Machine-learning estimates, not calculations

Pa-3 RuS2(100) on Pm-3m KMgH3(100) was studied in ML-predicted r²SCAN+rVV10, where its work of separation equals 0.88 J/m^2.
Within ML-predicted r²SCAN+rVV10, a MoP(10-11) (P-6m2)/YGa2(0001) (P6/mmm) stack is found to have a work of separation of 2.97 J/m^2.
a MgB7(001) (Imma)/CuInO2(01-12) (R-3m) stack was studied in ML-predicted r²SCAN+rVV10, where its work of separation equals 2.65 J/m^2.
a WTe2(001) (Pmn2_1)/CuTe(001) (Pmmn) stack was studied in ML-predicted r²SCAN+rVV10, where its work of separation equals 0.27 J/m^2.
an InGaO3(0001) (P6_3/mmc)/Pr2O3(0001) (P-3m1) stack was studied in ML-predicted r²SCAN+rVV10, where its work of separation equals 1.37 J/m^2.
R-3m NaYS2(0001) on I-42m Cu2CdSnS4(001) was studied in ML-predicted r²SCAN+rVV10, where its work of separation equals 0.44 J/m^2.
P63/mmc Hf(10-11) on Fm-3m Ag(110) was studied in ML-predicted r²SCAN+rVV10, where its work of separation equals 2.82 J/m^2.
a LuPd(100) (Pm-3m)/ZrB2(10-11) (P6/mmm) stack was studied in ML-predicted r²SCAN+rVV10, where its work of separation equals 2.99 J/m^2.
a CoAl(100) (Pm-3m)/Pd2B(010) (Pnnm) stack was studied in ML-predicted r²SCAN+rVV10, where its work of separation equals 4.38 J/m^2.
Within ML-predicted r²SCAN+rVV10, R-3m NaYS2(10-14) on Fm-3m LiBr(100) is found to have a work of separation of 0.74 J/m^2.
Within ML-predicted r²SCAN+rVV10, a CoGe2(110) (Cmce)/NaBr(110) (Fm-3m) stack (remark: this method failed a lab check: work of separation) is found to have a work of separation of 0.68 J/m^2.
P63/mmc Ta4AlC3(0001) on Pnma Sr2Si(010) was studied in ML-predicted r²SCAN+rVV10 (remark: this method failed a lab check: work of separation), where its work of separation equals 2.3 J/m^2.
a ZrMo2(110) (Fd-3m)/Sc3InN(110) (Pm-3m) stack was studied in ML-predicted r²SCAN+rVV10, where its work of separation equals 3.1 J/m^2.
Within ML-predicted r²SCAN+rVV10, a Ta2C(0001) (P-3m1)/TbHg(100) (Pm-3m) stack is found to have a work of separation of 3.33 J/m^2.
I4/mcm Cr5B3(112) on P63/mmc Mo2GaC(0001) was studied in ML-predicted r²SCAN+rVV10, where its work of separation equals 5.59 J/m^2.
a TiSi2(010) (Cmcm)/PdGe(101) (Pnma) stack was studied in ML-predicted r²SCAN+rVV10, where its work of separation equals 2.76 J/m^2.